SnBiSbO₆ (P4₂nm)
functional: ML-r2SCAN meta-GGA
electronic dielectric permittivity εel (r2SCAN meta-GGA): 4.9

Ni₂Na₃SbO₆ (Fddd)
functional: ML-r2SCAN meta-GGA
electronic dielectric permittivity εel (r2SCAN meta-GGA): 3.7

lutetium bismuth oxide (LuBiO₄) (C2/c)
functional: ML-r2SCAN meta-GGA
high-frequency dielectric constant ε∞: 5.8

bismuth orthoniobate (BiNbO₄) (I4₁/a)
functional: ML-r2SCAN meta-GGA
high-frequency dielectric constant ε∞: 5.8

ZnSr₈As₂Se₄S₂ (P1̄)
functional: ML-r2SCAN meta-GGA
electronic dielectric permittivity εel (r2SCAN meta-GGA): 5.5

potassium actinium neptunium telluride (K₂AcNpTe₄) (P2/m)
functional: ML-r2SCAN and r2SCAN+rVV10
high-frequency dielectric constant ε∞: 5.7

InB5O8(OH)2 (C2)
functional: ML-HSE06 hybrid DFT
high-frequency dielectric constant ε∞: 3.0

SnO (Cmcm)
functional: ML-HSE06, on the structure from r2SCAN+rVV10
ion-clamped dielectric constant from the HSE06 hybrid functional: 7.2